Surrogate-model predictions

When a missing Hf atom complexed with interstitial vanadium in monoclinic hafnium(IV) oxide is calculated with ML-predicted HSE06 (remark: shallow levels aren't counted), the transition level (+/-) below E_c is 3.97 eV.
We ran ML-HSE06 on Ga-site Hf complexed with Ga-site Hf in wurtzite gallium mononitride and found that its binding energy for (Hf_Ga-Hf_Ga)[2+] formed from Hf_Ga[+] + Hf_Ga[+] (positive if bound) is -0.37 eV.
We ran surrogate HSE06 on C-site Be complexed with interstitial F in 3C-carborundum and found that its binding energy for neutral defects (positive if bound) is 3.68 eV.
When Al-site B complexed with Al-site Li in α-aluminum(III) oxide is calculated with ML-predicted HSE06, the binding energy for neutral defects (positive if bound) is 1.11 eV.
We ran estimated HSE06 on Al at a substitutional site complexed with vanadium at a substitutional site in diamond cubic elemental silicon and found that its binding energy for n-type limit, E_F = E_c (positive if bound) is 0.17 eV.
When interstitial C complexed with a native N interstitial in wurtzite aluminium nitride is calculated with estimated HSE06 (remark: shallow levels aren't counted), the transition level (-/3-) above E_v is 4.67 eV.
When As on Ga's site next to In on Ga's site in zinc-blende GaAs (F-43m) is calculated with ML-HSE06, the binding energy for (As_Ga-In_Ga)[+] formed from As_Ga[+] + In_Ga[0] (positive if bound) is 0.03 eV.
We ran ML-estimated HSE06 on Ga-site Al complexed with Ga-site W in monoclinic gallium sesquioxide and found that its binding energy for neutral defects (positive if bound) is -0.04 eV.
We ran ML-HSE06 on Ba on Zr's site next to interstitial Ni in monoclinic ZrO2 (P21/c) and found that its binding energy for (Ba_Zr-Ni_i)[+] formed from Ba_Zr[-] + Ni_i[2+] (positive if bound) is 1.15 eV.
When Zr-site Sc complexed with Hf-site W in hafnium zirconate (Pc) (ordered arrangement of the alloy atoms) is calculated with estimated HSE06 (remark: shallow levels aren't counted), the acceptor level (0/-) below E_c is 1.91 eV.